Output of a DFT surrogate for materials that may not exist (not simulated directly):

Crystal	Symmetry	System	Functional	Remark	Result
Be5NiTe6	P42/mmc	Mn on Ni's site	ML-hybrid DFT (HSE06)	further charges may be stable	(1+/0) CTL above the VBM 0.1 eV
orthorhombic CaO8P2Zr(112) surface	Pmm2, no. 25	-	ML-DFT (r2SCAN)	-	valence band maximum below the vacuum level 7.4 eV
cubic NdN (100)/orthorhombic Si2CN4 (100)	-	-	ML-r2SCAN+rVV10	this method failed a lab check	work of interfacial separation 1.5 J/m^2
SiO2/HfO2 (amorphous, oxide dipole layer with Lu/Zr = 50/50)	-	-	ML-DFT (r2SCAN)	a learned potential made the glass; this method failed a lab check; the HfO2 is largely crystalline	threshold voltage shift ΔV_th -0.14 V
monoclinic Cu6In2Pd4Y(010) surface	Cm, no. 8	-	ML-DFT (r2SCAN)	-	work function φ 4.2 eV
tetragonal TiAl3 (101)/orthorhombic InGaN2 (100) [wurtzite (11-20)]	-	-	ML-r2SCAN+rVV10	this method failed a lab check	work of interfacial separation 3.0 J/m^2
rhombohedral CuNiTe2	R3m, no. 160	-	ML-r2SCAN+rVV10	-	predicted band gap E_g 0.0 eV
Zr2TiGa2	P4/mbm	-	ML-DFT (r2SCAN)	-	shear modulus 78 GPa
R-3m NaYS2(0001) on Fd-3m Si(100), fit 3	-	-	ML-r2SCAN+rVV10 with HSE06 band edges	-	valence-band offset (NaYS2 minus Si) -1.1 eV
trigonal SrMg2Sb2 (0001)/cubic GaAs (100) heterostructure	-	-	ML-r2SCAN+rVV10 with HSE06 band edges	-	valence-band offset (SrMg2Sb2 minus GaAs) -0.2 eV
rhombohedral Bi	R-3m, no. 166	nickel dissolved at low concentration	ML-r2SCAN+rVV10	-	dissolution energy from the elemental solute 1.8 eV
tetragonal Cu5Ni7Si(111) surface	P4_2/m, no. 84	-	ML-DFT (r2SCAN)	-	r2SCAN E_ad(H2O) -0.6 eV